A fitted model's guesses (not simulated directly):

Rh(001) on Si-ended CoSi(111) (FeSi structure) by ML-r2SCAN+rVV10 (remark: this method failed a lab check) -> work of separation 4.65 J/m²
film of a-P2Zr2O9 on InP by ML-r2SCAN with hybrid band edges (remark: a learned potential made the glass; this method failed a lab check) -> conduction band discontinuity (insulator relative to the semiconductor) 3.29 eV
Ge(110) with a Sc3In overlayer by ML-r2SCAN -> interfacial energy γ -1.53 J/m²
copper manganese fluoride CuMnF6 (P-1, #2) by ML-HSE06 -> predicted VBM–CBM gap 3.35 eV
In0.5625Al0.1875Ga0.25P/GaP, pseudomorphic on In0.0625Al0.9375P(001) by ML-HSE06 + SOC (remark: this method failed a lab check) -> barrier height for holes going from the first layer to the second layer 0.02 eV
Ba24OsV7O40 (I-4m2) by ML-r2SCAN+U -> effective mass of holes 15.5 m_0
intermetallic Tm2Pd2In (P4/mbm, #127) by ML-r2SCAN -> B_0 99 GPa
intermetallic Sc4Pd3Zn (P4/mmm, #123) by ML-r2SCAN -> G 41.8 GPa
amorphous (Ta2O5)0.622(ZnO)0.319(La2O3)0.059 by ML-r2SCAN+rVV10 (remark: a learned potential made the glass) -> modulus of elasticity in tension 92 GPa
SnCd on amorphous SiO2 by ML-r2SCAN (remark: a learned potential made the glass) -> unrelaxed work of separation 0.07 J/m²
potassium scandium titanium telluride K3Sc2TiTe6 (C2/m, #12) by ML-r2SCAN+rVV10 -> predicted VBM–CBM gap 0.48 eV
amorphous Ga25Ge16Sb26Se33 by ML-HSE06 (remark: a learned potential made the glass) -> predicted bandgap energy with band tails omitted 1.66 eV